According to ML-r2SCAN+rVV10, Sr12ScInPd2Rh3 in No. 38 has an interband contribution to ε2 at 1 eV of 27.6.